# Approximate values from a learned model (not first-principles results)

crystal  method  remark  Young's modulus [GPa]
a-Fe–B–C (20 at.% Fe, 9 at.% B and 71 at.% C)  ML-DFT-r2SCAN  a learned potential made the glass; the modulus is about 15% above a fully relaxed glass's  189
a-Sn–Si–Sb–S (54 at.% Sn, 16 at.% Si, 7 at.% Sb and 23 at.% S)  ML-r²SCAN+rVV10  a learned potential made the glass  44.3
a-Ga–As–Se (30 at.% Ga, 34 at.% As and 36 at.% Se)  ML-r²SCAN+rVV10  a learned potential made the glass  38.3
a-ZrBSiO$_{x}$ (Zr:B:Si = 53:28:19)  ML-r²SCAN+rVV10  a learned potential made the glass  95